README: all listed values are machine-learned estimates of what the stated method would give and should not be cited as calculations or measurements. Some random noise has been added.

With ML-predicted r2SCAN+rVV10, the work of separation (relaxed separated slabs minus the joined interface, per unit area, with the impurity on its preferred side) for Ga(010) deposited over an amount of S equivalent to 0.71 ML on W2C(111) (ζ-Fe2N structure) (remark: this method has passed no lab check, and failed one on pairs that react) is 1.12 J/m2.
Applied to Pt(001) in contact with O-ended PdCoO2(0001) (delafossite structure) across an interface containing 13.4 atoms of S per square nanometre (remark: this method has passed no lab check, and failed one on pairs that react), ML-predicted r2SCAN+rVV10 gives the interfacial work of separation (both surfaces relaxed, impurity retained by the one that binds it more strongly) as about 0.55 J/m².
In this work, the interface segregation energy (referenced to the dopant inside the semiconductor, negative if the best interface site attracts it) for PdIn on Ge(001) with an interstitial Pd atom at the interface (remark: an idealized interface) at the ML-predicted r2SCAN level is about -1.60 eV.
Within ML-predicted r2SCAN, the relaxed film-substrate work of separation for TiN(001) on fluorite-type CaF2(110) with 6.0e14 N atoms per square centimetre where the two meet (remark: not checked against measurements) comes to about 0.50 J/m2.
